Output of a DFT surrogate for possibly hypothetical materials.

La3CuS5 [P63cm, #185], V_{S}^{0} center, μ_S at the S-rich limit | ML-DFT-r2SCAN | defect formation energy: 3.67 eV
amorphous Hf81Ta14La5 oxide | ML-r²SCAN+rVV10 (remark: a learned potential made the glass) | Young modulus: 139 GPa
amorphous SiO2/HfO2 with an oxide layer of 75% Tb and 25% Ca | ML-DFT-r2SCAN (remark: a learned potential made the glass; this method failed a lab check; the HfO2 is largely crystalline) | change in threshold voltage: -0.559 V
Zn3Fe2Cu5Os6Pd4 [Amm2, #38] | ML-r²SCAN+rVV10 | bulk modulus K: 220 GPa
amorphous Mg50Al41Ta9 oxide | an ML model of a learned potential | mass per unit volume: 3.70 g/cm³
TiNi4Pd8 [I4/mmm, #139] | ML-DFT-r2SCAN | bare plasma frequency ωpl: 3.71 eV
NaTaN2 [I-42d] | ML-r²SCAN+rVV10 | bulk modulus K: 74 GPa
Ca2Pb2Bi [P4/mbm, #127] | ML-r²SCAN+rVV10 | bare plasma frequency ωpl: 4.31 eV